## glassy germanium-boron-selenium (59 at.% Ge, 23 at.% B and 18 at.% Se)
ML-r2SCAN meta-GGA results
remark: a learned potential made the glass
static k value: 19.3

## glassy Zn-Sn-Si-In-O (cation ratio Zn:Sn:Si:In = 38:32:19:11)
ML-r2SCAN meta-GGA results
remark: a learned potential made the glass
static k value: 12.3

## amorphous In12S88
ML-r2SCAN meta-GGA results
remark: a learned potential made the glass
static k value: 7.7

## amorphous Si35C52H13 at 2.418 g/cm³
ML-r2SCAN meta-GGA results
remark: a learned potential made the glass
static k value: 9.7

## amorphous Te50Ta50 oxide
ML-r2SCAN meta-GGA results
remark: a learned potential made the glass
static k value: 21.2

## amorphous As43Zr23Zn19Si15 oxide
ML-r2SCAN meta-GGA results
remark: a learned potential made the glass
static k value: 10.6

## glassy (Ge$_{0.69}$Zr$_{0.19}$Ti$_{0.12}$)O$_{2}$
ML-r2SCAN meta-GGA results
remark: a learned potential made the glass
static k value: 9.3

## glassy Al$_{31.6}$Ba$_{9.5}$B$_{2.2}$O$_{49.9}$N$_{6.8}$
ML-r2SCAN meta-GGA results
remark: a learned potential made the glass
static k value: 9.9

## glassy germanium-antimony-selenium-sulfur (45 at.% Ge, 19 at.% Sb, 31 at.% Se and 5 at.% S)
ML-r2SCAN meta-GGA results
remark: a learned potential made the glass
static k value: 24.5

## amorphous Fe77Te15Pb8 oxide
ML-r2SCAN meta-GGA results
remark: a learned potential made the glass
static k value: 17.0

## glassy Si-B-Ge-O (cation ratio Si:B:Ge = 61:29:10)
ML-r2SCAN meta-GGA results
remark: a learned potential made the glass
static k value: 3.82

## amorphous Si71P16B7La6 oxide
ML-r2SCAN meta-GGA results
remark: a learned potential made the glass
static k value: 4.68

## glassy Si-Zr-W-O (cation ratio Si:Zr:W = 59:28:13)
ML-r2SCAN meta-GGA results
remark: a learned potential made the glass
static k value: 7.21

## glassy Si-doped Al$_{2}$O$_{3}$ (21 cation % Si)
ML-r2SCAN meta-GGA results
remark: a learned potential made the glass
static k value: 7.5

## amorphous Zn43Ta33Al24 oxide
ML-r2SCAN meta-GGA results
remark: a learned potential made the glass
static k value: 14.1

## amorphous N33H23B30Si14 at 1.950 g/cm³
ML-r2SCAN meta-GGA results
remark: a learned potential made the glass
static k value: 6.16